* monolayer GeS on Rh(111): ML-r²SCAN+rVV10 work of separation without relaxation 2.50 J m⁻²
* PdTe$_2$/single-layer TiS$_3$: ML-r²SCAN+rVV10 work of separation without relaxation 0.32 J m⁻²
* NiSi$_2$(111)/single-layer GeS: ML-r²SCAN+rVV10 work of separation without relaxation 1.08 J m⁻²
* TiS$_2$/single-layer WSSe (S side down): ML-r²SCAN+rVV10 work of separation without relaxation 0.29 J m⁻²
* Pt(111)/single-layer SnSe: ML-r²SCAN+rVV10 work of separation without relaxation 1.91 J m⁻²
* monolayer WSe2 on HfN(100): ML-r²SCAN+rVV10 work of separation without relaxation 1.15 J m⁻²
* CuZn(110)/single-layer BiOCl: ML-r²SCAN+rVV10 work of separation without relaxation 0.29 J m⁻²
* Mg(10$\bar{1}$0)/single-layer SnS$_2$: ML-r²SCAN+rVV10 work of separation without relaxation 7.20 J m⁻²
* Al(111)/single-layer WSSe (Se side down): ML-r²SCAN+rVV10 work of separation without relaxation 0.38 J m⁻²
* Zn(10$\bar{1}$0)/single-layer SnSe: ML-r²SCAN+rVV10 work of separation without relaxation 0.57 J m⁻²
* Re(10$\bar{1}$0)/single-layer antimonene: ML-r²SCAN+rVV10 work of separation without relaxation 3.23 J m⁻²
* HfTe$_2$/single-layer SnO: ML-r²SCAN+rVV10 work of separation without relaxation 0.20 J m⁻²
* monolayer Sb2Te3 on NiSi2(111): ML-r²SCAN+rVV10 work of separation without relaxation 0.59 J m⁻²
* monolayer h-BN on Tl(10-10): ML-r²SCAN+rVV10 work of separation without relaxation 0.26 J m⁻²
* Co(0001)/single-layer GeSe: ML-r²SCAN+rVV10 work of separation without relaxation 2.50 J m⁻²
* Hf(10$\bar{1}$0)/single-layer WSSe (S side down): ML-r²SCAN+rVV10 work of separation without relaxation 3.25 J m⁻²
* monolayer BiOBr on CoSi2(111): ML-r²SCAN+rVV10 work of separation without relaxation 0.28 J m⁻²
* VN(100)/single-layer GaTe: ML-r²SCAN+rVV10 work of separation without relaxation 0.40 J m⁻²
* monolayer BiOBr on Os(0001): ML-r²SCAN+rVV10 work of separation without relaxation 0.50 J m⁻²
* Re(0001)/single-layer h-BN: ML-r²SCAN+rVV10 work of separation without relaxation 0.89 J m⁻²
* Re(0001)/single-layer ZrNCl: ML-r²SCAN+rVV10 work of separation without relaxation 0.45 J m⁻²
* monolayer arsenene on Bi(0001): ML-r²SCAN+rVV10 work of separation without relaxation 0.30 J m⁻²
* TiN(100)/single-layer phosphorene: ML-r²SCAN+rVV10 work of separation without relaxation 0.93 J m⁻²
* monolayer PtSe2 on VN(100): ML-r²SCAN+rVV10 work of separation without relaxation 0.81 J m⁻²
* Sb(01$\bar{1}$2)/single-layer HfS$_2$: ML-r²SCAN+rVV10 work of separation without relaxation 0.34 J m⁻²
* monolayer Bi2Te3 on Pb(100): ML-r²SCAN+rVV10 work of separation without relaxation 0.39 J m⁻²
* As(0001)/single-layer PdSe$_2$: ML-r²SCAN+rVV10 work of separation without relaxation 0.30 J m⁻²
* RuAl(110)/single-layer PbI$_2$: ML-r²SCAN+rVV10 work of separation without relaxation 1.23 J m⁻²
* Y(10$\bar{1}$0)/single-layer SnS$_2$: ML-r²SCAN+rVV10 work of separation without relaxation 8.66 J m⁻²
* ZrTe$_2$/single-layer InSe: ML-r²SCAN+rVV10 work of separation without relaxation 0.26 J m⁻²
* monolayer phosphorene on VN(100): ML-r²SCAN+rVV10 work of separation without relaxation 0.83 J m⁻²
* Ta$_2$Se/single-layer GaSe: ML-r²SCAN+rVV10 work of separation without relaxation 0.28 J m⁻²